Properties predicted by machine learning for materials that may not exist (not first-principles results).

NbCoO4 [I41/amd]
functional: ML-r2SCAN
constant-volume specific heat capacity at 298 K: 0.507 J/g·K

BaZnAgSb [F-43m]
functional: ML-r2SCAN+rVV10
constant-volume specific heat capacity at 298 K: 0.225 J/g·K